Surrogate-model predictions for possibly hypothetical materials (not simulated directly)

ML-DFT (r2SCAN) run on Ag2Te2Se (space group P21/m) finished: fraction of incident sunlight absorbed by an opaque specimen = 55.6 %
ML-r²SCAN shifted to the HSE06 gap run on K2CuAsSe4 (space group Fddd) finished: maximum theoretical PV efficiency for a 0.5-micrometer-thick absorber (direct absorption only) = 26.7 %
ML-DFT (r2SCAN) run on Ca3Ge6O9N4 (space group P3) finished: largest squared thickness coupling factor = 0.57 %
ML-r²SCAN+rVV10 with HSE06 band edges run on ordered Hg0.5Zn0.5Se (space group Pna21), fluorine at the selenium position (F_Se), in the growth that favours it most (remark: further charges may be stable) finished: formation energy E_f of the defect with charge -1 for a Fermi level at the top of the valence band = 2.23 eV